Estimates from a network trained on simulations for materials that may not exist (not calculations)

## orthorhombic LaN2Sb2 (No. 63)
ML-r²SCAN+rVV10 results
spin-orbit-corrected cohesive energy E_coh: 4.46 eV atom⁻¹

## LaMg3As3 (Pnnm)
ML-r²SCAN+rVV10 results
spin-orbit-corrected cohesive energy E_coh: 3.74 eV atom⁻¹

## monoclinic Zr2V2Ga5Ge7 (No. 8)
ML-r2SCAN meta-GGA results
spin-orbit-corrected cohesive energy E_coh: 4.07 eV atom⁻¹

## hexagonal Cr14Sb2Pd19Pt7 (No. 186)
ML-r2SCAN meta-GGA results
spin-orbit-corrected cohesive energy E_coh: 4.26 eV atom⁻¹

## tetragonal barium perrhenate (No. 130)
ML-r2SCAN meta-GGA results
spin-orbit-corrected cohesive energy E_coh: 5.74 eV atom⁻¹

## Ti2IrGaIn2 (P-6m2)
ML-r2SCAN meta-GGA results
spin-orbit-corrected cohesive energy E_coh: 4.24 eV atom⁻¹

## tetragonal Nb4SiAs2 (No. 140)
ML-r2SCAN meta-GGA results
spin-orbit-corrected cohesive energy E_coh: 5.83 eV atom⁻¹

## rhombohedral CaGa2O(BO3)2 (No. 167)
ML-r2SCAN meta-GGA results
spin-orbit-corrected cohesive energy E_coh: 5.84 eV atom⁻¹

## tetragonal Rh7In2Al2 (No. 131)
ML-r2SCAN meta-GGA results
spin-orbit-corrected cohesive energy E_coh: 4.93 eV atom⁻¹

## Pb(OH)Cl (Pnma)
ML-r2SCAN meta-GGA results
spin-orbit-corrected cohesive energy E_coh: 3.21 eV atom⁻¹

## orthorhombic ZnPt2 (No. 62)
ML-r2SCAN meta-GGA results
spin-orbit-corrected cohesive energy E_coh: 4.32 eV atom⁻¹

## AgPtTe4 (C2/m)
ML-r²SCAN+rVV10 results
spin-orbit-corrected cohesive energy E_coh: 3.17 eV atom⁻¹